Estimated by a model fitted to DFT

* Cr(110) on Ti-ended Ti2SC(0001) (211 MAX structure): ML-predicted r2SCAN+rVV10 (remark: this method has passed no lab check, and failed one on pairs that react) work of separation 4.15 J/m^2
* C2/m NbSb$_2$(20-1)/Pm-3n Nb$_3$Au(100): ML-predicted r2SCAN+rVV10 work of separation 2.78 J/m^2
* Si-ended CoSi(111) covered by Tl(0001): ML-predicted r2SCAN+rVV10 (remark: this method has passed no lab check, and failed one on pairs that react) work of separation 1.75 J/m^2
* Pnnm Pd$_2$B(010)/Im-3m Ta(110): ML-predicted r2SCAN+rVV10 work of separation 4.32 J/m^2
* Pbcn Rh$_2$O$_3$(100)/Pna2$_1$ CdP$_2$(100): ML-predicted r2SCAN+rVV10 work of separation 1.82 J/m^2
* Fm-3m HoS(100)/Pm-3m LaSn$_3$(100): ML-predicted r2SCAN+rVV10 work of separation 1.18 J/m^2
* P6$_3$/mmc AuSn(10-11)/Pm-3m CsAu(110): ML-predicted r2SCAN+rVV10 (remark: this method failed a lab check: work of separation) work of separation 0.88 J/m^2
* Im-3m Li(100)/Fm-3m SrO(100): ML-predicted r2SCAN+rVV10 (remark: this method failed a lab check: work of separation) work of separation 1.05 J/m^2
* I-42d AgGaS$_2$(101)/P4$_2$/mnm FeGa$_3$(101): ML-predicted r2SCAN+rVV10 work of separation 1.36 J/m^2
* P4$_2$/mnm CrO$_2$(110)/I4/mmm Ba$_2$HfS$_4$(110): ML-predicted r2SCAN+rVV10 (remark: this method failed a lab check: work of separation) work of separation 1.32 J/m^2
* rutile-type TiO$_2$(100) covered by Pd(111): ML-predicted r2SCAN+rVV10 (remark: this method failed a lab check: a work of adhesion's change between two substrates) work of separation 0.87 J/m^2
* Nb-ended Nb$_2$AlC(0001) covered by Ni(111): ML-predicted r2SCAN+rVV10 (remark: this method has passed no lab check, and failed one on pairs that react) work of separation 5.39 J/m^2
* Ia-3 Lu$_2$O$_3$(110)/P-3m1 SrMg$_2$As$_2$(10-11): ML-predicted r2SCAN+rVV10 work of separation 1.36 J/m^2
* F-43m InP(111)A/P6$_3$/mmc CaIn$_2$P$_2$(0001): ML-predicted r2SCAN+rVV10 work of separation 1.38 J/m^2
* Pnma Ca2SiO4(110) on C2/c BiVO4(11-1): ML-predicted r2SCAN+rVV10 work of separation 1.27 J/m^2
* Im-3m Fe(100)/Pm-3m HoTl(111): ML-predicted r2SCAN+rVV10 work of separation 2.83 J/m^2
* Pm-3m ScPd3(110) on P4mm PbTiO3(100): ML-predicted r2SCAN+rVV10 (remark: this method failed a lab check: work of separation) work of separation 2.08 J/m^2
* P6/mmm AlB2(0001) on P-3m1 Nd2O2Se(0001): ML-predicted r2SCAN+rVV10 (remark: this method failed a lab check: work of separation) work of separation 1.26 J/m^2
* Pm-3m YAg(111)/P-3m1 NiTe$_2$(0001): ML-predicted r2SCAN+rVV10 work of separation 2.36 J/m^2
* P6/mmm VB2(10-12) on P6/mmm LaGa2(10-12): ML-predicted r2SCAN+rVV10 work of separation 2.73 J/m^2
* P2$_1$/m Ta$_2$Se$_3$(10-1)/Fm-3m SrF$_2$(110): ML-predicted r2SCAN+rVV10 (remark: this method failed a lab check: work of separation) work of separation 0.29 J/m^2
* P6$_3$/mmc WB$_2$(0001)/Fm-3m La(100): ML-predicted r2SCAN+rVV10 work of separation 3.52 J/m^2
* Fm-3m AcH$_2$(111)/R-3m PdCoO$_2$(01-15): ML-predicted r2SCAN+rVV10 work of separation 3.13 J/m^2
* Fm-3m Al(111)/Im-3m Li(100): ML-predicted r2SCAN+rVV10 work of separation 1.29 J/m^2
* P21/m HfSe3(001) on P-43m Cu3TaS4(110): ML-predicted r2SCAN+rVV10 work of separation 0.51 J/m^2
* Pm-3m YPd3(110) on I-42d AgAlSe2(101): ML-predicted r2SCAN+rVV10 (remark: this method failed a lab check: work of separation) work of separation 1.74 J/m^2
* C2/m HgCdO2(11-1) on R-3m YOF(0001): ML-predicted r2SCAN+rVV10 work of separation 0.55 J/m^2
* Fd-3m LaRu$_2$(110)/Fm-3m ScAs(100): ML-predicted r2SCAN+rVV10 work of separation 2.28 J/m^2
* P63/mmc ZrNi3(0001) on P63/mmc Co(0001): ML-predicted r2SCAN+rVV10 work of separation 4.04 J/m^2
* P-3m1 MgCl$_2$(0001)/P-6m2 InSe(0001): ML-predicted r2SCAN+rVV10 work of separation 0.18 J/m^2
* P6/mmm YB$_2$(10-11)/P-6m2 TaN(10-11): ML-predicted r2SCAN+rVV10 work of separation 2.93 J/m^2
* R-3m Sr$_2$NI(11-20)/Fd-3m Ge(111): ML-predicted r2SCAN+rVV10 work of separation 1.21 J/m^2